- inverse spinel Ga$_{2}$CuO$_{4}$ in No. 91, Cu-on-Ga antisite defect, under the most favorable growth conditions for the defect: ML-r²SCAN with HSE06 band edges (remark: further charges may be stable) formation energy with Fermi level in mid gap 0.58 eV
- AgCd$_{2}$GaS$_{4}$ in No. 31, Ho on the Ag site, under the most favorable growth conditions for the defect: ML-r²SCAN+rVV10 with HSE06 band edges (remark: further charges may be stable) formation energy with Fermi level in mid gap 1.31 eV
- In3GaAs4 in P-43m, interstitial H: an ML model of the study of a defect (r²SCAN+rVV10, against HSE06's band edges) (remark: further charges may be stable) defect's formation energy in mid-gap, under the growth that favours it 1.52 eV
- BiIn$_{3}$S$_{4}$ in No. 9, Mg on the In site, under the most favorable growth conditions for the defect: ML-r²SCAN+rVV10 with HSE06 band edges (remark: further charges may be stable) formation energy with Fermi level in mid gap 0.98 eV